A fitted model's guesses for real and hypothetical materials.

TaB2 on diamond(001); ML-DFT (r2SCAN); interface energy 4.09 J/m²
PtSn on InGaP2(001); ML-DFT (r2SCAN); interface energy 0.78 J/m²